Estimates, from a fitted model

Columns: ML-estimated second-order elastic constant C11 [GPa]; ML-estimated bulk modulus K [GPa]
Cu0.88Au0.12: 180 148
AuF₃O₂Pb₂: 70 52
CeNiIn5: 126 74
Ta₃F: 325 215
KSrF₃: 89 43.7
Cu₀.₉₄Mg₀.₀₆: 169 133
Hf₀.₆O₁.₉₀₉Y₀.₄: 324 173
Hf₀.₇Zr₀.₃: 166 103
Er₀.₀₅Tb₀.₉₅: 69 40.1
LiCdF₃: 129 69
Gd(PMg)₂: 132 65
Cu₀.₉₉Au₀.₀₁: 170 141
MgTiGe₂B₂: 278 126
Bi₀.₇₅Sb₀.₂₅: 72 34.8
Te₀.₉₉S₀.₀₁: 33.0 19.3
BaI₀.₉₇Cl₀.₀₃F: 57 36.1
indium antimonate: 289 194
Sr0.7Ti0.995Zn0.005Pb0.3O3: 270 146
Mo₃Sb₅.₅₃S₁.₄₇: 187 117
SmRu₄Sb₁₂: 175 100
La0.95Tb0.05Ru4C12: 328 182
Cs₂LiCeCl₆: 37.8 21.4
LiSeBrO₅: 70 27.9
V₆Be: 222 161
EuP₂W: 199 94
Sr2HoBr7: 42.6 22.7